crystal; functional; remark; density [g/cm³]
amorphous Si86Sb9Se5; ML-r2SCAN+rVV10; a learned potential made the glass; 3.61